Estimates for ideal, clean interfaces

β-SiB₃ (100) with a hexagonal AlB₂ (101̄2) overlayer was studied in surrogate r2SCAN+rVV10 (remark: this method failed a lab check: work of separation), where its work of interfacial separation equals 3 J/m^2. Within surrogate r2SCAN+rVV10, L12 NbRh₃ (110) with a delafossite PtCoO₂ (011̄2) overlayer is found to have a work of interfacial separation of 3.1 J/m^2. Within surrogate r2SCAN+rVV10, R-3m Y2C(0001) on P6/mmm ThNi2(10-10) is found to have a work of interfacial separation of 3.2 J/m^2. orthorhombic FeAl₆ (100) with a B2 YAg (110) overlayer was studied in surrogate r2SCAN+rVV10, where its work of interfacial separation equals 2.6 J/m^2. orthorhombic SrSn (001) with a cubic ZrMo₂ (111) overlayer was studied in surrogate r2SCAN+rVV10, where its work of interfacial separation equals 2.3 J/m^2. Within surrogate r2SCAN+rVV10, Pnma SrCO3(101) on R-3c Ga2O3(01-12) is found to have a work of interfacial separation of 1.1 J/m^2. P4/mbm Mo3B2(110) on Fm-3m HfO2(110) was studied in surrogate r2SCAN+rVV10 (remark: this method failed a lab check: work of separation), where its work of interfacial separation equals 2 J/m^2. Within surrogate r2SCAN+rVV10, orthorhombic CaTiO₃ (010) with a tetragonal BiOF (001) overlayer is found to have a work of interfacial separation of 1.5 J/m^2. the interface between Fe (110) and NaF (110) was studied in surrogate r2SCAN+rVV10 (remark: this method failed a lab check: a work of adhesion's change between two substrates), where its work of separation (WoS) equals 0.8 J/m^2. cubic YB₆ (110) with a cubic LaMg (110) overlayer was studied in surrogate r2SCAN+rVV10, where its work of interfacial separation equals 3.4 J/m^2. the interface between Y (0001) and YB-terminated YB₂ (112̄1) was studied in surrogate r2SCAN+rVV10 (remark: this method has passed no lab check, and failed one on pairs that react), where its work of separation (WoS) equals 2.8 J/m^2. Within surrogate r2SCAN+rVV10, PbFCl-type LaSF (001) with a hexagonal Tm (101̄0) overlayer (remark: this method failed a lab check: work of separation) is found to have a work of interfacial separation of 1.8 J/m^2. Cmcm Pd3S(111) on I4/mmm WSi2(101) was studied in surrogate r2SCAN+rVV10, where its work of interfacial separation equals 3.7 J/m^2. Within surrogate r2SCAN+rVV10, hexagonal WC (101̄0) with a hexagonal YCu₅ (112̄1) overlayer is found to have a work of interfacial separation of 3.9 J/m^2. the interface between Nb (110) and YTaO₄ (1̄11) was studied in surrogate r2SCAN+rVV10 (remark: this method failed a lab check: a work of adhesion's change between two substrates), where its work of separation (WoS) equals 1.8 J/m^2. Within surrogate r2SCAN+rVV10, P42/nmc ZrO2(100) on F-43m BeS(100) is found to have a work of interfacial separation of 1.5 J/m^2.